Zr₂ZnPd₂Au in P6₃/mmc
functional: ML-r²SCAN
formation energy: -0.63 eV per atom

Co₀.₆₉Nb₀.₂₂Fe₀.₀₉ glass
functional: ML-r²SCAN
remark: a learned potential made the glass
density: 8.82 g/cm³

FeZrTeO₆ in P2₁2₁2, (001) surface plane, from the bulk band edges
functional: ML-HSE
ionization energy: 6.63 eV

ordered In₀.₈₇₅Ga₀.₁₂₅Se in P6₃mc, Se_In defect
functional: ML-r2SCAN+rVV10 with HSE06 band edges
remark: further charges may be stable
transition level above valence band (+1/0): 0.24 eV